At the ML-r²SCAN+rVV10 level, TaTcTe₄ (2L) (remark: this method failed a lab check) shows a separation work of 0.346 J/m2.
At the ML-r²SCAN+rVV10 level, the interface between Mo(110) and Hf-terminated HfB₂(0001) (remark: this method failed a lab check) shows a work of interfacial separation per unit area of 5.08 J/m2.